Output of a DFT surrogate for possibly hypothetical materials (not simulated directly).

Li3Be15Pd2Ru18 in P4/nmm, #129 by ML-r²SCAN → volume-normalized absorption cross section of a small nanosphere in water (700–1350 nm) 3.56 μm²/μm³
KLiZrS3 in P21/m, #11 by ML-r2SCAN shifted to the HSE06 gap → refractive-index anisotropy at 589 nm 0.34